Surrogate-model predictions

ML-estimated HSE06 predicts that Al on Hf's site next to Sn on Hf's site in HfO2 (space group Pca21) (remark: shallow levels aren't counted) has a (1-/3-) CTL above the VBM of 4.68 eV.